Calculated results with some random noise added

Diffusion of Pt-site Cu via Pt vacancies in Pt was studied in approximate r2SCAN, where its barrier to long-range migration in three dimensions equals 1.72 eV.
Within approximate r2SCAN, In migration by the vacancy mechanism in TiO2 (P42/mnm) (rutile, on Ti's site, paired with a vacancy of Ti, charge -5) (remark: The guest and the vacancy have formal charges of one sign, so they may repel, and be kept together only by the definition) is found to have a barrier to long-range migration in three dimensions of 2.67 eV.
Within approximate r2SCAN, diffusion of interstitial Hf in garnet Y3Al5O12 (Ia-3d, cubic) (q=+2) is found to have a barrier to long-range migration in three dimensions of 2.78 eV.
Within approximate r2SCAN, diffusion of Ag-site Mo via Ag vacancies in Ag is found to have a barrier to long-range migration in three dimensions of 0.88 eV.
Within approximate r2SCAN, diffusion of interstitial vanadium in GaSb (q=+1, unpaired electrons: 4) (remark: In r2SCAN, at the lowest form, a mostly filled level lies 0.12 eV above the host's conduction edge, so with that method's gap the defect may not hold this charge there) is found to have a barrier to long-range migration in three dimensions of 0.44 eV.
Within approximate r2SCAN, diffusion of interstitial P in CdTe (q=-1) (remark: In r2SCAN, at the highest saddle, a mostly filled level lies 0.28 eV above the host's conduction edge, so with that method's gap the defect may not hold this charge there) is found to have a barrier to long-range migration in three dimensions of 0.46 eV.
Within approximate r2SCAN, diffusion of interstitial Mo in fluorite-type CaF2 (Fm-3m, cubic) (q=+2) (remark: r2SCAN's barrier changed by -0.50 eV from the smaller supercell to the larger, so it may not be converged in the cell's size; The program warned of excitonic_instability at the lowest form or on the highest hop, so an electronic state may not be the lowest; At the highest saddle the closed shell isn't the lowest electronic state; If the spin changes on the way, to 2 unpaired electrons, the barrier in r2SCAN in the smaller cell could be as low as 3.77 eV; If the spin changes on the way, to 4 unpaired electrons, the barrier in r2SCAN could be as low as 2.74 eV; If the spin changes on the way, to 4 unpaired electrons, the barrier in HSE06 could be as low as 2.74 eV) is found to have a barrier to long-range migration in three dimensions of 4.18 eV.
Ar migration by the interstitial mechanism in SiC (F-43m) (3C, charge 0) was studied in approximate r2SCAN, where its barrier to long-range migration in three dimensions equals 1.86 eV.